These calculated values have been blurred a little, so none is exact

When v_O-mediated F_O diffusion in tin monoxide (SnO) [P4/nmm, no. 129] (tetragonal, +1 charge state) is calculated with approximate HSE06, the migration barrier (within the (0 0 1) plane) is 1.29 eV.
When interstitial Sn diffusion in zirconia (ZrO2) [P21/c, no. 14] (monoclinic, +4 charge state) is calculated with approximate r2SCAN, the migration barrier (along [1 0 1]) is 2.33 eV.
We ran approximate r2SCAN on v_Ti-mediated Cr_Ti diffusion in titanium (Ti) [P63/mmc, no. 194] (hcp) and found that its migration barrier (within the (0 0 1) plane) is 0.92 eV.
When interstitial Sn diffusion in molybdenum disulfide (MoS2) [P63/mmc, no. 194] (bulk 2H, neutral, unpaired electrons: 2) is calculated with approximate r2SCAN (remark: r2SCAN's barrier changed by -0.24 eV from the smaller supercell to the larger, so it may not be converged in the cell's size; In r2SCAN, at the lowest form, 2.0 electrons are in levels that lie above the host's conduction edge or under 0.15 eV below it, so they may be the host's, and the defect may not hold this charge there; In r2SCAN, at the highest saddle, 1.0 electrons are in levels that lie above the host's conduction edge or under 0.15 eV below it, so they may be the host's, and the defect may not hold this charge there; If the spin changes on the way, to 0 unpaired electrons, the barrier in r2SCAN could be as low as 0.82 eV), the migration barrier (within the (0 0 1) plane) is 1.16 eV.